- amorphous Ge42As25Sb5Te28: ML-r2SCAN+rVV10 (remark: a learned potential made the glass) formation energy 0.10 eV/atom
- tetragonal GaMnO6Ta (P42nm, tetragonal): ML-r2SCAN+U electron effective mass 1.14 m_0
- hexagonal GeZn3 (P63/mmc, hexagonal): ML-DFT (r2SCAN) G-modulus 16.0 GPa
- LiBeN (Cmce): ML-DFT (r2SCAN) electron effective mass 0.53 m_0